{"compound": "Bi2 Cu1 Na1 Se1 Zr1", "space_group": "Cmcm", "method": "ML-r²SCAN+rVV10", "ΔH_f [eV/atom]": -0.58}